{"formula": "Mg₂ZnSnBi₃", "sg": "#137", "xc": "ML-r2SCAN+rVV10", "estimated band-gap energy [eV]": 0.00}
{"formula": "Cs₃Zn₃B₃As₂P₄O₂₄", "sg": "#2", "xc": "ML-r²SCAN", "bulk elastic modulus [GPa]": 40.2}